Neural-network predictions for materials that may not exist (not simulated directly):

When Rh replacing Sr in Al3O14SbSi2Sr3 [P321] is calculated with ML-hybrid DFT (HSE06) (remark: further charges may be stable), the transition level above valence band (0/-1) is 4.0 eV.